Estimates, from a fitted model

Columns: ML-estimated band gap [eV]; ML-estimated enthalpy of formation [eV atom⁻¹]; ML-estimated static dielectric constant
Bi25Fe0.97Sc0.03O39 = 2.73 -1.26 35.4
Pd0.5Pt0.5Se2 = 0.69 -0.33 21.3
CrSe3 = 0.51 -0.49 12.5
K0.9Cs2.1AlO3 (C2/m) = 4.34 -2.27 10.3
Cl11LaPd2Sr2 = 2.41 -1.98 7.4
Hf0.5Ti0.5Se2 = 0.31 -1.33 59
Pb0.5Sn0.3O0.7S0.5 = 1.82 -1.09 40.4
Ba4Ga2Te2S5 (P4/mbm) = 2.32 -1.79 12.2
Ba3Nb3NdO12 = 4.04 -3.27 42.9
Sn0.997Se0.85Te0.15 = 0.57 -0.41 89
BFeInO4 = 2.62 -2.08 10.7
Rb2TeI5.77Br0.23 = 1.40 -0.84 9.6
Na0.85K0.15SnAs = 0.68 -0.39 15.3
O2SeZn3 (Cc) = 2.36 -1.44 9.4
ZrO0.42Se1.58 = 1.31 -1.94 29.6
Mg2Ge0.92Si0.08O4 = 6.29 -2.74 7.5
CdS0.6O0.4 (F-43m) = 1.91 -0.96 10.1
Li2TiW0.52Te0.48O6 = 3.36 -2.45 28.9
CsFeO3Sb = 2.08 -1.62 10.2
MoO5Sn2 = 2.28 -1.80 23.3
Al7P3As4 = 2.14 -0.71 10.1
CoIn2O1.2S2.8 = 1.61 -0.96 13.3
Si0.99B0.01 = 1.10 -0.04 11.9
Mg2Si0.1SnGe0.9P4 = 1.99 -0.41 10.9